Surrogate-model predictions

Q: What does ML-r2SCAN+rVV10 give for the TiAl(110)/ZnIn2Se4(001) interface (remark: this method failed a lab check: work of separation)?
A: The ideal work of separation (W_sep) is 2.02 J/m².

Q: What does ML-r2SCAN+rVV10 give for Fddd TiSi2(001) on F-43m BAs(110) (remark: this method failed a lab check: work of separation)?
A: The ideal work of separation (W_sep) is 2.08 J/m².

Task: estimate the ML-r2SCAN+rVV10 result for the BaAl2O4(0001)/La2Si2O7(001) interface.
Answer: ideal work of separation (W_sep) 2.1 J/m²

Task: estimate the ML-r2SCAN+rVV10 result for Pt3Sn(111) on SnO(001) (litharge structure) (remark: this method failed a lab check: a work of adhesion's change between two substrates).
Answer: separation work 1.5 J/m²

Q: What does ML-r2SCAN+rVV10 give for the RuO2(100)/SrTa2O6(001) interface (remark: this method failed a lab check: work of separation)?
A: The ideal work of separation (W_sep) is 1.12 J/m².

Q: What does ML-r2SCAN+rVV10 give for Im-3m Cr(110) on P42/mnm GeO2(100) (remark: this method failed a lab check: work of separation)?
A: The ideal work of separation (W_sep) is 3.67 J/m².

Q: What does ML-r2SCAN+rVV10 give for the V3Sb(100)/rhombohedral Ga2O3(10-11) interface (remark: this method failed a lab check: work of separation)?
A: The ideal work of separation (W_sep) is 3.04 J/m².

Task: estimate the ML-r2SCAN+rVV10 result for P-6m2 GaSe(0001) on Pmn21 Cu2CdGeS4(010).
Answer: ideal work of separation (W_sep) 0.27 J/m²

Task: estimate the ML-r2SCAN+rVV10 result for C2/c Pd5B2(100) on I4/m Ti5Te4(110).
Answer: ideal work of separation (W_sep) 1.79 J/m²

Q: What does ML-r2SCAN+rVV10 give for Pm-3m AuZn(111) on Pm-3m Na3OCl(100) (remark: this method failed a lab check: work of separation)?
A: The ideal work of separation (W_sep) is 1.42 J/m².

Task: estimate the ML-r2SCAN+rVV10 result for the CrB(111)/Ta2Ni(101) interface.
Answer: ideal work of separation (W_sep) 5.23 J/m²

Task: estimate the ML-r2SCAN+rVV10 result for a Rh(001) coating on NiSi2(111) (remark: this method has passed no lab check, and failed one on pairs that react).
Answer: separation work 4.68 J/m²